According to ML-r2SCAN meta-GGA, the (20-3) surface of La3NiSi3 in C2/m has a directionally averaged tensile surface stress of 1.29 N/m.